These calculated values have been blurred a little, so none is exact

According to approximate HSE06, indium at a silicon site next to a silicon interstitial in diamond cubic Si [Fd-3m] has a binding energy with the Fermi level at mid-gap of 1.66 eV. At the approximate HSE06 level, the F_O-Ti_Hf pair in o-HfO2 [Pca21] shows a defect-pair binding energy for F_O(+1) + Ti_Hf(-1) → F_O–Ti_Hf(0) of 0.47 eV. According to approximate HSE06, Y at a site normally held by Al directly beside a single O interstitial in α-Al2O3 has a binding energy of the complex formed via Y_Al(+1) + O_i(+1) → Y_Al–O_i(+2) of 0.51 eV. According to approximate HSE06, a Sc atom occupying a Ga site next to a Zn atom occupying a Ga site in wurtzite GaN [P63mc] has a charge-neutral pair binding energy of -0.3 eV.